ML-r2SCAN+rVV10 predicts that Ba6P2O in No. 14 has a predicted E_gap of 0.00 eV.

ML-r2SCAN+rVV10 with HSE06 band edges gives Cu(111) on baddeleyite-type ZrO2(−111) a barrier height ΦBn of 1.55 eV.

ML-r²SCAN predicts that amorphous Si70B30 oxynitride with 82% N (remark: a learned potential made the glass) has a dielectric constant κ (static) of 7.15.

ML-PBE0 gives BaSO4 in No. 62 (remark: without LO-TO splitting) a highest Γ-point phonon frequency of 1213 1/cm.

ML-HSE06 on a learned potential's paths gives oxygen vacancy hopping in URb2O4 in No. 139 (ion charge: -2, path: the easiest) a migration barrier Em of 0.63 eV.

ML-r2SCAN+rVV10 gives Ag(001) on MoSi2(110) (molybdenum disilicide structure) (remark: this method failed a lab check) a separation work of 2.11 J/m^2.

ML-r2SCAN+rVV10 predicts that Mo5Sr4BaO15 in No. 123 has a shear modulus G of 98 GPa.

ML-r²SCAN predicts that Hf6ReHg in No. 148 has an E_form of -0.10 eV/atom.

ML-r²SCAN gives the a-SiO2/a-HfO2 interface with Lu–Pm oxide interlayer (cation ratio 50:50) (remark: a learned potential made the glass; this method failed a lab check; the HfO2 is largely crystalline) a Vt shift of -0.399 V.

ML-r2SCAN+rVV10 predicts that the (301) surface of MgSiP2 in I-42d has an ionization potential (IP) of 5.57 eV.

ML-r²SCAN predicts that Cd solute in Cu at 850 K has a segregation free energy at grain boundaries (ΔF_seg) of -0.49 eV.

ML-r2SCAN with HSE06 band edges gives Mn on O's site in Ba2SrO3 in Immm (in the growth that favours it most) (remark: further charges may be stable) a defect formation energy at mid-gap of 1.49 eV.

an ML model of the study of adsorption in HSE06 (starting from r2SCAN+rVV10's structures) gives the (10-10) Re surface in No. 194 a HSE06-calculated oxygen adsorption energy ΔE_O of -1.18 eV.

ML-r²SCAN gives TlPbTa3O10SF2 in No. 19 (temperature: 300) a r2SCAN-BTE orientationally averaged lattice thermal conductivity at 300 K in the isotopically pure limit of 0.68 W/m-K.

ML-r²SCAN gives the In2AsP(001)/V3Pt interface an interface energy per unit area of 0.68 J/m^2.

ML-HSE gives the (100) KMgF3 surface in No. 62 (from the bulk band edges) an ionization potential (IP) of 10.00 eV.

ML-r²SCAN gives Mg6TiO8 in Fm-3m (remark: without LO-TO splitting) a highest Γ-point phonon frequency of 654 1/cm.

ML-r2SCAN+rVV10 predicts that Ga19Si3SnSb9Te10 in No. 2 (temperature: 300) has a r2SCAN-BTE orientationally averaged lattice thermal conductivity at 300 K in the isotopically pure limit of 5.4 W/m-K.

ML-HSE06 with spin–orbit coupling predicts that Al0.5625Ga0.4375As/In0.125Al0.875As0.4375P0.5625 on GaAs(001) (remark: this method failed a lab check) has a valence-band edge of the first layer above that of the second layer of 0.40 eV.

ML-r2SCAN+rVV10 gives Ir(111) on Sr-terminated SrMoO3(001) (remark: this method failed a lab check) a separation work of 1.66 J/m^2.

ML-r²SCAN gives the (100) surface of V5Pd in Cm a work function Φ of 4.33 eV.

ML-r2SCAN+rVV10 with HSE06 band edges gives Ni(001) on LaAlO3(10−10) a barrier height ΦBn of 1.97 eV.

ML-r²SCAN gives the (110) K2NO6P surface in No. 198 an ionization potential (IP) of 5.89 eV.

ML-r2SCAN+rVV10 predicts that Ga42Se33Ag25 glass (remark: a learned potential made the glass) has a density ρ of 6.19 g/cm3.

ML-HSE06 with spin–orbit coupling gives Si/GaAs0.75P0.25 on InP(001) (remark: this method failed a lab check) a valence-band edge of the first layer above that of the second layer of -0.05 eV.

ML-r2SCAN on a learned potential's paths gives Ba migration by the vacancy mechanism in BaTeO4 in I41/a (charge: 2, path: the easiest) a migration barrier Em of 1.49 eV.

ML-r²SCAN gives Au3Pd4Mn in No. 12 an intraband plasma frequency of 4.94 eV.

ML-HSE06+D3 predicts that In3Ta2La6SbO21 in No. 47 (remark: without LO-TO splitting) has a highest Γ-point phonon frequency of 809 1/cm.

ML-r2SCAN+rVV10 gives glassy Fe51As32Bi10Zn7 (remark: a learned potential made the glass) an energy of formation ΔEf of 0.08 eV/atom.

ML-r2SCAN+rVV10 predicts that the (110) W2Rh4Al2BaO17 surface in No. 139 has an ionization potential (IP) of 5.60 eV.

ML-r²SCAN gives Si0.59Mg0.41O0.79N0.53 glass (remark: a learned potential made the glass) a per-atom formation energy of -2.14 eV/atom.

ML-GGA-PBEsol gives Ca4Cu3S5 in P63/mmc a bulk modulus B of 71 GPa.